Surrogate-model predictions

monoclinic HfO2 (P21/c), Zr occupying one Hf site with a single As atom replacing O as its nearest neighbour | estimated HSE06 (remark: shallow levels aren't counted) | E(+3/+2) − E_VBM: 2.08 eV